Machine-learning estimates for possibly hypothetical materials

ML-r2SCAN with hybrid band edges run on interface between Si0.7Y0.3O1.85 and GaN (remark: a learned potential made the glass; this method failed a lab check) finished: electron injection barrier = 3.3 eV
ML-r2SCAN+rVV10 with HSE06 band edges run on Pt (111)/Sr3Ti2O7 (001) stack (remark: this method failed a lab check) finished: electron injection barrier = 1.0 eV
ML-r2SCAN with HSE06 band edges run on antifluorite Be2C, Al_Be center, growth conditions giving the lowest defect formation energy (remark: further charges may be stable) finished: E_form (E_F at midgap) = 1.7 eV
ML-r2SCAN run on amorphous Ni48Y48Ta4 (remark: a learned potential made the glass) finished: material density = 6.4 g/cc
ML-r2SCAN run on BeTe (110) contacted by Pd5In3 finished: specific interface energy γ_i = 0.9 J m-2
ML-r2SCAN+rVV10 run on AlGaH4SeOBrCl5 (space group No. 1) finished: bulk modulus B_0 = 10 GPa
ML-r2SCAN+rVV10 run on Tl2S5 (2L) (remark: this method failed a lab check) finished: W_sep = 0.36 J m-2
ML-r2SCAN run on Co4SrNaSi5 (space group No. 36), (0 1 0) facet finished: work function Φ = 2.7 eV
ML-r2SCAN with HSE06 band edges run on MoIr3 on c-BN(110) (remark: this method failed a lab check) finished: electron injection barrier = 3.2 eV
ML-RPBE run on Mn2CrSbS6 (space group I212121), (012) surface finished: ΔE_OH* (RPBE) = 0.2 eV
ML-r2SCAN run on AlGaAs2 (110) contacted by VIr3 finished: specific interface energy γ_i = 1.1 J m-2
ML-r2SCAN run on Ti2GeO6 (space group No. 44) finished: high-frequency dielectric constant ε_∞ (r2SCAN) = 4.0
ML-r2SCAN run on amorphous SiO2/HfO2 with a mixed-oxide dipole layer (75% Pb, 25% Sr) (remark: a learned potential made the glass; this method failed a lab check; the HfO2 is largely crystalline) finished: threshold voltage shift = -1.01 V
ML-RPBE run on Ni3Zn4Nb3Sr2 (space group No. 18), (1 0 2) facet finished: hydrogen adsorption energy calculated with the RPBE functional = -0.8 eV
ML-r2SCAN+U run on Zr4BeO8 (space group No. 12) finished: bulk modulus B_0 = 147 GPa
ML-r2SCAN+rVV10 with HSE06 band edges run on Pnnm FeAs2(010) on R-3c Al2O3(0001) finished: valence band discontinuity ΔE_v (positive if higher in FeAs2) = 1.4 eV
ML-r2SCAN run on WIr/Al2O3 interface (remark: a learned potential made the glass) finished: unrelaxed work of separation = 2.3 J m-2
an ML model of a dielectric-dependent hybrid with spin–orbit coupling run on KTaxSb1−xO3 (x = 0.75)/KxAg1−xNbO3 (x = 0.5) heterojunction, strained to K0.5Ag0.5NbO3 (001) (remark: this method failed a lab check) finished: valence band discontinuity ΔE_v (positive if higher in KTa0.75Sb0.25O3) = -0.7 eV
ML-r2SCAN run on AlMgON (space group No. 29), aluminum–magnesium anti-site defect pair, charge: 0 finished: formation energy of a close antisite pair = 1.1 eV
an ML model of a learned potential run on a-Ge21Si23S56 (at.%) finished: mass density ρ_m = 2.3 g/cc
ML-r2SCAN run on Ga2Ge2O7 (space group P21/c) finished: static relative permittivity = 9
ML-HSE06 with spin–orbit coupling run on CdS1−xSex (x = 0.625)/In0.4375Al0.5625P0.625Sb0.375 heterojunction, strained to GaAs0.125Sb0.875 (001) (remark: this method failed a lab check) finished: conduction band discontinuity ΔE_c (positive if higher in In0.4375Al0.5625P0.625Sb0.375) = 0.8 eV
ML-r2SCAN+rVV10 run on Fe (110) on a NaTaO3 (120) substrate (remark: this method failed a lab check) finished: ideal work of separation = 1.4 J m-2
ML-r2SCAN+rVV10 run on P63/mmc Nb4AlC3(0001) on I-42d CdSiAs2(110) (remark: this method failed a lab check) finished: ideal work of separation = 2.9 J m-2
ML-r2SCAN+rVV10 with HSE06 band edges run on ZrSiO4 (100)/SrTiO3 (100) finished: valence band discontinuity ΔE_v (positive if higher in ZrSiO4) = -0.9 eV
ML-r2SCAN+rVV10 run on PbClF (001) with a TbNiSb (110) overlayer (remark: this method failed a lab check) finished: ideal work of separation = 0.7 J m-2
ML-r2SCAN run on MgK4SeS2 (space group No. 14), (0 0 1) facet finished: ionization potential (IP) = 3.5 eV
ML-HSE06 with spin–orbit coupling run on InxGa1−xAs (x = 0.9375)/InxAl1−xP (x = 0.125) heterojunction, strained to GaAs (001) (remark: this method failed a lab check) finished: conduction band discontinuity ΔE_c (positive if higher in In0.125Al0.875P) = 0.5 eV
ML-r2SCAN run on ZnSe (001) contacted by MoN finished: specific interface energy γ_i = -2.2 J m-2
ML-r2SCAN+rVV10 run on LuPO4 (space group I41/amd) finished: bulk modulus B_0 = 168 GPa
ML-r2SCAN run on CuCoFe6ScCa3 (space group No. 166) finished: bulk modulus B_0 = 74 GPa
ML-r2SCAN run on Lu2TeO6 (space group No. 136) finished: hole mass = 2.1 m_e